According to ML-r2SCAN with HSE06 band edges, GaN(0001) contacted by Zr3Fe (remark: this method failed a lab check) has an electron barrier of 0.71 eV.